Machine-learning estimates, not calculations

I41/amd Mo2N(001) on P-3m1 SiTe2(01-11) by ML-predicted r2SCAN+rVV10 → interfacial work of separation 2.06 J m-2
P6/mmm ThNi2(10-11) on Fm-3m NdS(100) by ML-predicted r2SCAN+rVV10 → interfacial work of separation 1.62 J m-2
cubic Fe(110)/cubic Ti3AlN(111) junction by ML-predicted r2SCAN+rVV10 → interfacial work of separation 5.07 J m-2
tetragonal Mo2N(100)/tetragonal Bi2O2Se(101) junction by ML-predicted r2SCAN+rVV10 (remark: this method failed a lab check: work of separation) → interfacial work of separation 1.67 J m-2
hexagonal Mg(0001)/cubic K3OI(110) junction by ML-predicted r2SCAN+rVV10 (remark: this method failed a lab check: work of separation) → interfacial work of separation 0.21 J m-2
hexagonal TiSe(10-10)/tetragonal ZrSiS(001) junction by ML-predicted r2SCAN+rVV10 → interfacial work of separation 1.14 J m-2
cubic BaMoO3(100)/tetragonal Ba4As2O(001) junction by ML-predicted r2SCAN+rVV10 (remark: this method failed a lab check: work of separation) → interfacial work of separation 1.47 J m-2
cubic CuCl(111)A/cubic AlP(111)A junction by ML-predicted r2SCAN+rVV10 → interfacial work of separation 1.27 J m-2